Machine-learning estimates for materials that may not exist (not calculations)

- junction between AlP₀.₁₂₅As₀.₈₇₅ and Cd₀.₄₃₇₅Zn₀.₅₆₂₅Se on In₀.₀₆₂₅Ga₀.₉₃₇₅As(001): ML-HSE06+SOC (remark: this method failed a lab check) electron barrier from the first layer into the second -0.49 eV
- junction between Ga₀.₅₆₂₅Al₀.₄₃₇₅As and InP₀.₈₇₅As₀.₁₂₅ on GaAs(110): ML-HSE06+SOC (remark: this method failed a lab check) electron barrier from the first layer into the second -0.53 eV
- junction between Mg₀.₈₇₅Cd₀.₁₂₅S and Cd₀.₄₃₇₅Mg₀.₅₆₂₅S₀.₄₃₇₅Se₀.₅₆₂₅ on ZnSe(001): ML-HSE06+SOC (remark: this method failed a lab check) electron barrier from the first layer into the second -0.56 eV
- junction between Ga₀.₁₈₇₅In₀.₈₁₂₅As and Al₀.₈₁₂₅In₀.₁₈₇₅Sb on InAs₀.₆₈₇₅P₀.₃₁₂₅(001): ML-HSE06+SOC (remark: this method failed a lab check) electron barrier from the first layer into the second 1.22 eV